# Output of a DFT surrogate for known or invented materials

Q: What does ML-HSE give for Cs₂Mg₂(SeO₄)₃ (P2₁3)?
A: The ε_∞ is 2.57.

Task: estimate the ML-r2SCAN+U and HSE06 result for Mn₃P₆WO₂₁ (Ama2).
Answer: ε_∞ 3.09

Task: estimate the ML-r²SCAN result for Mg₈Cd₈OSe₈Te₇ (Cm).
Answer: ε_elec from r2SCAN 5.84

Task: estimate the ML-HSE06, on the structure from HSEsol result for YTa₂O₅N (Pna2₁).
Answer: ion-clamped dielectric constant from the HSE06 hybrid functional 5.06

Q: What does ML-r²SCAN give for Cu₂InAlSe₄ (C2)?
A: The ε_∞ is 8.6.

Task: estimate the ML-HSE result for Ni₂CoO₃ (Cm).
Answer: ε_∞ 5.23

Q: What does ML-HSE give for Zn₄Si₄HgAs₈P₂ (P2₁/m)?
A: The ε_∞ is 10.9.

Q: What does ML-HSE give for AgAlTeSe (I212121)?
A: The ε_∞ is 6.50.

Task: estimate the ML-HSE result for In₂Ga₁₃SbO₂₄ (P1).
Answer: ε_∞ 3.78

Q: What does ML-r²SCAN give for Ba₂AuO₂Br (R3̄m)?
A: The ε_elec from r2SCAN is 3.67.

Task: estimate the ML-r²SCAN result for BeGaAsSe (Pmn2₁).
Answer: ε_∞ 7.99

Q: What does ML-r²SCAN give for monoclinic double perovskite La₂MgHfO₆?
A: The ε_elec from r2SCAN is 4.34.

Q: What does ML-HSE give for SmHfZr4GeNbO16 (P2221)?
A: The ε_∞ is 4.39.

Q: What does ML-HSE give for C₁₅H₂₂O (P2₁)?
A: The ε_∞ is 2.55.

Q: What does ML-r²SCAN give for Ce₆Cu₄SiSe₁₃ (P2₁)?
A: The ε_elec from r2SCAN is 9.0.

Q: What does ML-r²SCAN give for Ca₂Mg₃Si₂Pb₃N₁₀ (P2)?
A: The ε_∞ is 6.55.